Machine-learning estimates, not calculations

rhombohedral perovskite LaAlO3, La-site Ca paired with La-site Be / ML-HSE06 / binding energy (positive if they attract) (between neutral defects) 0.64 eV